Estimated by a model fitted to DFT

ML-estimated hybrid DFT (HSE06) run on diamond cubic Si (space group Fd-3m), Ge on Si's site next to interstitial Mn (remark: shallow levels aren't counted) finished: charge-state transition level (+/0) referenced to the VBM = 1 eV